A fitted model's guesses for materials that may not exist.

Task: estimate the ML-r2SCAN meta-GGA result for BaSiAs2 (C2/c).
Answer: r2SCAN high-frequency relative permittivity 9.1

Q: What does ML-r2SCAN+rVV10 give for Mg2SiO4(101)/Ba2TiO4(001) (remark: this method failed a lab check)?
A: The work of separation W_sep is 1.75 J/m².

Q: What does ML-r2SCAN+rVV10 with HSE06 band edges give for a Pt2Si3(0001)/LaYO3(110) Schottky contact (remark: this method failed a lab check)?
A: The electron barrier height is 2.65 eV.

Q: What does ML-HSE06 hybrid DFT give for a tin-on-magnesium antisite (Sn_Mg) in Li2MgSnS4 (I-4) (remark: further charges may be stable)?
A: The charge-state transition level (0/-1) referenced to the VBM is 3.33 eV.

Q: What does ML-r2SCAN meta-GGA give for CuGePS (R3m)?
A: The predicted bandgap is 0.03 eV.

Task: estimate the ML-r2SCAN+rVV10 result for non-crystalline Se49Sb24Zr19Te8 (remark: a learned potential made the glass).
Answer: formation energy -0.61 eV per atom

Task: estimate the ML-HSE06+SOC result for the In0.625Al0.375As0.5P0.5/ZnSSe (Se fraction 0.375) interface on Zn0.5Mg0.5S(001) (remark: this method failed a lab check).
Answer: Ec(ZnS0.625Se0.375) - Ec(In0.625Al0.375As0.5P0.5) 0.17 eV

Task: estimate the ML-r2SCAN+rVV10 with HSE06 band edges result for a cerium substitutional on cadmium (Ce_Cd) in CdSe (P63mc) (in the growth that favours it most) (remark: further charges may be stable).
Answer: energy of defect formation with the Fermi level at the gap centre 0.73 eV

Q: What does ML-r2SCAN meta-GGA give for Cu and Mg on each other's sites in La2Mg16Cu (R3m) (charge: 0)?
A: The swap energy ΔE_swap for two nearby atoms is -0.14 eV.

Q: What does ML-HSE06 hybrid DFT give for Si on P's site in In3AsP2 (Cc) (remark: further charges may be stable)?
A: The charge-state transition level (0/-1) referenced to the VBM is 0.05 eV.

Q: What does ML-r2SCAN+rVV10 give for CaMnSn4Te6 (P-1)?
A: The me* is 0.30 m₀.

Task: estimate the ML-r2SCAN+rVV10 result for a two-layer VAlTe4 slab (remark: this method failed a lab check).
Answer: ideal work of separation 0.307 J/m²